Rough figures, taken from calculations and perturbed at random.

The migration barrier for 3D diffusion for O-vacancy-assisted migration of O-site C in corundum aluminum oxide (q=0), according to approximate r²SCAN, is 2.96 eV.
Estimated hole barrier from YVO4 into ZnRh2O4 for I41/amd YVO4(110) on Fd-3m ZnRh2O4(111) (approximate r2SCAN+rVV10 with HSE06 band edges): about -3.51 eV.
Next is Pt-vacancy-assisted migration of Pt-site Co in fcc platinum (remark: In r2SCAN the guest polarises the host, so that the supercell has 24 Bohr magnetons at the lowest form, and 20 at the saddle; The program warned of saddle_point at the lowest form or on the highest hop, so an electronic state may not be the lowest), where approximate r²SCAN puts the Eb (solute–vacancy, positive = attractive) at about 0.00 eV.
Estimated (1+/0) level relative to the valence band maximum for Si at the In position complexed with a P monovacancy in zinc-blende indium phosphide (F-43m) (approximate HSE): about 0.24 eV.
If approximate HSE06 (Ansatz, on a learned potential's structure, coarse mesh) is used for a W Σ3(112) grain boundary with C at interstitial site 1 (2-fold supercell), the resulting segregation energy per point defect is about -2.29 eV.
For BiITe on WS2 (remark: this method failed a lab check: barrier for holes), the hole barrier from WS2 into BiITe expected from approximate r2SCAN+rVV10 with HSE06 band edges is about -0.08 eV.
When ZnCdS (Zn content 37.5%)/InGaP (In content 50%) grown on Ge(110) (remark: this method failed a lab check: barrier for electrons) is treated with approximate HSE06 + spin-orbit coupling, the electron barrier from Zn0.375Cd0.625S into In0.5Ga0.5P is 0.29 eV.
With exchange and correlation described by approximate r²SCAN, the diffusion activation energy Q for Ag-vacancy-assisted migration of Ag-site Zr in fcc silver is about 1.4 eV.
Using approximate r2SCAN+rVV10, we find that the W_sep for Ni(001)/WO3(−101) (remark: this method failed a lab check: a work of adhesion's change between two substrates) is about 1.29 J/m2.
For BaBr2(101) (Pnma) on MgSiN2(100) (Pna21), we find the approximate r2SCAN+rVV10 W_sep to be about 1.12 J/m2.
Using approximate r2SCAN+rVV10 with HSE06 band edges, we find that the electron barrier from SrHfO3 into TiPtGe for TiPtGe(100) (F-43m)/SrHfO3(010) (Pnma) is about -0.62 eV.
The approximate r2SCAN+rVV10 with HSE06 band edges barrier height ΦBn for MgSc2S4(100) (Fd-3m) contacted by Ti2AlN(0001) (P63/mmc) (remark: this method failed a lab check: a barrier's change between two metals on one substrate) is about 0.09 eV.
For the interfacial segregation energy relative to bulk In0.25Ga0.75As for the In0.25Ga0.75As/GaAs(001) heterojunction with an interfacial Bi_As defect (0.78×10¹⁴ per cm²), the approximate r²SCAN value is 0.00 eV.
Density functional theory with approximate r²SCAN puts the band offset shift (In0.5Al0.5P − In0.5Ga0.5P) for B in place of Al, Ga or In at the interface of In0.5Al0.5P on In0.5Ga0.5P(001) (0.78×10¹⁴ per cm²) at about 0.0 eV.
